Surrogate-model predictions

formula  method  remark  ideal work of separation (W_sep) [J/m2]
Cmc21 MoP2 (010) on a P4/nmm LaOF (100) substrate  ML-estimated r2SCAN+rVV10  this method failed a lab check: work of separation  0.53
Fd-3m ZrW2(100) on P-3m1 Sc2C(0001)  ML-estimated r2SCAN+rVV10  -  3.03
R-3m HgIn(10-14) on Fm-3m CoO(100)  ML-estimated r2SCAN+rVV10  this method failed a lab check: work of separation  0.77
P63/mmc Lu (10-10) on an I4/mmm Bi2O2Te (112) substrate  ML-estimated r2SCAN+rVV10  this method failed a lab check: work of separation  4.85
P63/mcm Ta5N6(0001) on P-3m1 Ni2In3(10-10)  ML-estimated r2SCAN+rVV10  -  2.98
I4/mmm TaNi2(001) on I4/mmm Y2BiO2(001)  ML-estimated r2SCAN+rVV10  -  2.93
P4mm BaTiO3 (210) on a F-43m ScNiBi (110) substrate  ML-estimated r2SCAN+rVV10  -  1.6
Pa-3 PtP2 (110) on a P63/mmc MoSe2 (0001) substrate  ML-estimated r2SCAN+rVV10  -  0.39
I4/mmm SrGa4 (101) on a P63/mmc MoSe2 (0001) substrate  ML-estimated r2SCAN+rVV10  this method failed a lab check: work of separation  0.77
R-3c LaCuO3 (11-20) on a Cmce BaB2Se6 (001) substrate  ML-estimated r2SCAN+rVV10  this method failed a lab check: work of separation  0.67
Pm-3m HfIr3 (110) on a P4/mcc NbTe4 (100) substrate  ML-estimated r2SCAN+rVV10  -  2.34
Pm-3m TiRu (111) on a Pm-3m LaCd (111) substrate  ML-estimated r2SCAN+rVV10  -  3.28